Surrogate-model predictions

ML-predicted HSE06 gives the nearest-neighbour pair of the K interstitial and the W_Hf substitutional defect in monoclinic HfO2 (P21/c) a neutral-state association energy of 1.23 eV.